{"formula": "1L-ZrS₂ on a Pt₃Sn(111) electrode", "xc": "ML-r²SCAN+rVV10", "unrelaxed work of separation [J/m²]": 1.1}
{"formula": "1L-SnS on a NbS₂ electrode", "xc": "ML-r²SCAN+rVV10", "unrelaxed work of separation [J/m²]": 0.5}
{"formula": "1L-MoSSe (Se side down) on a ZrSiTe electrode", "xc": "ML-r²SCAN+rVV10", "unrelaxed work of separation [J/m²]": 0.3}
{"formula": "1L-h-BN on a NiTe₂ electrode", "xc": "ML-r²SCAN+rVV10", "unrelaxed work of separation [J/m²]": 0.3}
{"formula": "1L-phosphorene on a Mo(110) electrode", "xc": "ML-r²SCAN+rVV10", "unrelaxed work of separation [J/m²]": 4.8}
{"formula": "1L-GaSe on a NiSi₂(111) electrode", "xc": "ML-r²SCAN+rVV10", "unrelaxed work of separation [J/m²]": 0.3}
{"formula": "monolayer PbI2 on Au(100)", "xc": "ML-r²SCAN+rVV10", "unrelaxed work of separation [J/m²]": 0.4}
{"formula": "monolayer MoTe2 on Ti3C2Cl2", "xc": "ML-r²SCAN+rVV10", "unrelaxed work of separation [J/m²]": 0.3}
{"formula": "1L-SnSe on a VS₂ electrode", "xc": "ML-r²SCAN+rVV10", "unrelaxed work of separation [J/m²]": 0.4}
{"formula": "monolayer ZrSe3 on Cu(110)", "xc": "ML-r²SCAN+rVV10", "unrelaxed work of separation [J/m²]": 1.6}
{"formula": "1L-GaTe on a RuAl(110) electrode", "xc": "ML-r²SCAN+rVV10", "unrelaxed work of separation [J/m²]": 1.4}
{"formula": "1L-arsenene on a HfTe₂ electrode", "xc": "ML-r²SCAN+rVV10", "unrelaxed work of separation [J/m²]": 0.2}